Formula	Symmetry	Functional	Result
Fr2Sn12GeW2O33	C2/c, #15	ML-DFT-r2SCAN	electronic permittivity by r2SCAN 3.71
BaYHf3VRe4O15	R3, #146	ML-r²SCAN+U and HSE06	electronic permittivity 5.71
C4H7NO4 (aminosuccinic acid)	P2_1, #4	ML-DFT-r2SCAN	electronic permittivity 2.48
C6H5O7PSSn2	P-1, #2	ML-r²SCAN and HSE06	electronic permittivity 3.13
LaYMo2N6	P2_1/m, #11	ML-DFT-r2SCAN	electronic permittivity by r2SCAN 7.27
Al2SiO5	Pnnm	ML-DFT-r2SCAN	electronic permittivity 2.63
Dy2B7Sb7O32	P1, #1	ML-DFT-r2SCAN	electronic permittivity 3.45
BaHgS2	Pnma, #62	ML-DFT-HSE06	electronic permittivity 5.33
Bi3AlS6	Cmc2_1, #36	ML-DFT-HSE06	electronic permittivity 9.9
Li3Mn2PaSe6	C2/m, #12	ML-DFT-r2SCAN	electronic permittivity 7.28
Ag2Se2O7	C2/m, #12	ML-DFT-HSE06	electronic permittivity 3.36
ZnTe2O5	Pbcn, #60	ML-DFT-HSE06	electronic permittivity 4.24